Throughout this document, values are a machine-learned model's estimates of what the named functional would produce, not calculations or measurements. Some random noise has been added.

For the first-neighbour pair formed by the F interstitial and Au substituting for Si in SiGe, ordered as zinc blende (the real alloy is random), estimated HSE06 gives the pair binding energy (neutral charge states, negative if unbound) as 0.5 eV.
Q: What is the estimated HSE06 neutral complex binding energy for the Cr_Ge substitutional defect adjacent to a monovacancy in germanium? A: 1.3 eV.
Going by estimated HSE06, the total association energy (energy released when the vacancy and all dopants come together, all species neutral) for a monovacancy with one Be and one Bi substituted in its first shell in Ge (Fd-3m) should be 2.5 eV.
Property: binding energy of the added interstitial; system: the complex formed when an extra C atom between lattice sites joins a single Bi4V defect in silicon (remark: all defects neutral); estimated HSE06 value: 0.6 eV.
With exchange and correlation described by estimated HSE06, the neutral-interstitial binding energy for interstitial O added to the vacancy-centred Al4V cluster in Si (Fd-3m) is about 3.6 eV.
For SiGe, ordered as zinc blende (the real alloy is random) with Bi on the Ge sublattice sitting right next to one W atom in place of a host Si atom, the defect-pair binding energy (all species neutral, positive for attraction) expected from estimated HSE06 is about 1.1 eV.
For a system consisting of the 1NN complex of W substituting for Ge with H at a site normally held by Si in SiGe (F-43m), the estimated HSE06 neutral complex binding energy is 2.26 eV.
